{"formula": "amorphous Fe44B42Nb14", "xc": "ML-r2SCAN meta-GGA", "remark": "a learned potential made the glass", "gravimetric density [g/cm3]": 7.08}
{"formula": "a-P–Pb–Zr–O (16.1 at.% P, 15.4 at.% Pb, 4.3 at.% Zr and 64.2 at.% O)", "xc": "ML-r2SCAN+rVV10", "remark": "a learned potential made the glass", "gravimetric density [g/cm3]": 5.70}